Calculated results with some random noise added

With approximate HSE06, we obtain for the Sc-Nb pair (Sc_{Hf}–Nb_{Hf}) in m-HfO2 (remark: the host may rearrange around Sc_Hf(+1)) an association energy for Fermi level at the host's own trapped hole's level (positive if bound) of -0.13 eV.
With approximate HSE06, we obtain for the O-Cl pair (O_{i}–Cl_{C}) in 4H-SiC an association energy for Cl_{C}⁺¹ + O_{i}⁻² ⇌ (Cl_{C}-O_{i})⁻¹ (positive if bound) of 1.96 eV.
Calculations on Fe on Ga's site next to In on Ga's site in β-Ga2O3 (space group C2/m) with approximate HSE06 yield an association energy for Fe_{Ga}⁺¹ + In_{Ga}⁰ ⇌ (Fe_{Ga}-In_{Ga})⁺¹ (positive if bound) of -0.13 eV.